Please note that all values here are machine-learned estimates of the indicated method's results, not actual calculations or measurements. Some random noise has been added.

Estimated HSE06 trap binding energy (last interstitial only, all species neutral, positive if trapped) for the silver interstitial attached to the vacancy-centred Sn2V cluster in diamond-cubic germanium: 3.12 eV.
When the Ni_Ge–Ag_Ge complex in diamond-cubic Ge is treated with estimated HSE06, the association energy for neutral pair from neutral constituents (> 0 is attractive) is about 0.66 eV.
Turning to Bi on O's site next to interstitial Mo in ceria (CeO2) (Fm-3m), the estimated HSE06 binding energy (positive if they attract) (between neutral defects) amounts to 1.15 eV.
According to estimated r2SCAN, the interfacial dopant segregation energy for one boron atom in an interstitial position where Zr$_{0.9}$Al$_{0.1}$O$_{1.95}$ meets Si(001) (remark: an idealized interface; a learned potential made the glass) equals -2.7 eV.
The estimated r2SCAN result for the best-site segregation energy of tellurium substituting for Ge at the Gd$_{3}$Si$_{5}$/Ge(111) interface (remark: an idealized interface) is about -2.03 eV.
As for Sb(0001) on Ta$_{2}$Si(101) (CuAl2 type) with 3.1e14 atoms/cm² of hydrogen trapped beneath the film (remark: this method has passed no lab check, and failed one on pairs that react), the relaxed work of adhesion with estimated r²SCAN+rVV10 comes out at 1.4 J/m2.
Going by estimated HSE06, the stepwise interstitial binding energy for an interstitial cobalt atom attached to a complex of one vacancy and four N on adjoining lattice sites in diamond-cubic Ge (Fd-3m) (remark: all defects neutral) should be about 0.4 eV.
